Predictions of a model fitted to DFT (not simulated directly):

Formula	Space group	Case	Functional	Phonon thermal conductivity κph in grains of size 100 nm [W/(m·K)]
orthorhombic Ca2SnS4	Ama2	temp. 300 K	ML-r2SCAN+rVV10	0.82
monoclinic Na2TiOS2	P21/c	temp. 300 K	ML-DFT-r2SCAN	1.73
tetragonal Ca2SiB2O7	P-421m	temp. 300 K	ML-DFT-r2SCAN	6.1
tetragonal CaGa2Te4	I-4	temp. 300 K	ML-r2SCAN+rVV10	0.60
cubic BaSrFrBi	F-43m	temp. 300 K	ML-r2SCAN+rVV10	0.51
orthorhombic Rb2SrBr4	Cmce	temp. 300 K	ML-DFT-r2SCAN	0.397
Ti2(ZrN2)N2	P-3m1	at 300 K	ML-DFT-r2SCAN	4.8
trigonal EuRhTeO6	P-31c	temp. 300 K	ML-DFT-r2SCAN	6.3